Estimates, from a fitted model

For each compound: ML-estimated bulk modulus B [GPa]; ML-estimated formation enthalpy [eV/atom]; ML-estimated thermal conductivity [W/(m K)]; ML-estimated volume per atom [Å^3]; ML-estimated melting point [K]
BaH4SO6 | 33.7 -1.8 1.08 11.4 710
BaSnAu | 46.6 -0.72 4.36 30 1300
InLa4CsO8 | 96 -3.2 1.48 17.4 2000
Sn2La2Sb2O3 | 61 -2.0 9.2 23 1400
Na0.6Ca0.46Ni0.4Ge0.54Si2O6 | 98 -2.8 2.00 12.5 1500
Nd2Sn2S7 | 73 -1.4 1.06 22 1400
Nd2K6B6O15 | 56 -2.8 1.68 14.4 1400
NbFe7 (space group Im-3m) | 154 -0.04 19.9 12.6 1600